{"formula": "CuScO2 (copper scandium oxide)", "sg": "R-3m", "case": "Sr_O", "xc": "ML-r²SCAN with HSE06 band edges", "remark": "further charges may be stable", "(+/0) donor level above the valence band [eV]": 1.94}
{"formula": "Mg3Al2Se6", "sg": "R-3m", "case": "neutral Se vacancy, Se-rich", "xc": "ML-r²SCAN+rVV10", "energy of formation [eV]": 2.82}
{"formula": "NaBeCd2InS6", "sg": "P31c", "case": "Mg on In's site", "xc": "ML-r²SCAN+rVV10 with HSE06 band edges", "remark": "further charges may be stable", "(0/-) acceptor level above the valence band [eV]": 0.37}
{"formula": "amorphous Ti0.64Ta0.23Si0.13O2.115", "xc": "ML-r²SCAN+rVV10", "remark": "a learned potential made the glass", "density ρ [g/cc]": 4.74}
{"formula": "IrSbS (010)", "sg": "Pbca", "case": "from the bulk band edges", "xc": "ML-r²SCAN+rVV10", "ionization potential [eV]": 5.81}
{"formula": "YScZn", "sg": "I-42m", "xc": "ML-r²SCAN+rVV10", "bulk modulus B0 [GPa]": 62}
{"formula": "CuCaS2", "sg": "Cmc21", "case": "(311) surface", "xc": "ML-r2SCAN", "work function φ [eV]": 4.99}
{"formula": "Rb4Fe2O5", "sg": "C2/c", "xc": "ML-r²SCAN+U and HSE06", "static k value": 9.5}
{"formula": "Ag3Sc3ZrS8", "sg": "R-3m", "xc": "ML-r²SCAN+rVV10", "effective hole mass [mₑ]": 0.59}
{"formula": "ordered ZnTe0.25Se0.75", "sg": "P-43m", "case": "Bi_Zn, at the allowed chemical potentials that minimize its formation energy", "xc": "ML-r²SCAN+rVV10 with HSE06 band edges", "remark": "further charges may be stable", "defect formation energy E^f for a mid-gap Fermi level [eV]": 1.39}
{"formula": "SrSi6N8(100) on top of InP(110)", "xc": "ML-r²SCAN+rVV10", "remark": "this method failed a lab check", "work of separation (WoS) [J m-2]": 1.37}
{"formula": "Cs2Sr2SbAsO6", "sg": "P-3", "xc": "ML-r2SCAN", "predicted Eg [eV]": 3.51}
{"formula": "Pb8Zr7WO24", "sg": "Pm-3m", "xc": "ML-r2SCAN", "direction-averaged phonon thermal conductivity of the isotopically pure crystal at room temperature from the Boltzmann transport equation with r2SCAN [W/m-K]": 1.51}
{"formula": "amorphous Ga30P9Te39Se22", "xc": "ML-r²SCAN+rVV10", "remark": "a learned potential made the glass", "density ρ [g/cc]": 4.99}
{"formula": "amorphous Ga89Sr11 oxynitride with 12% N", "xc": "an ML model of a learned potential", "density ρ [g/cc]": 4.29}
{"formula": "Hf2GaTe", "sg": "P63/mmc", "xc": "ML-r2SCAN", "intrinsic resistivity at 300 K [μΩ·cm]": 37.4}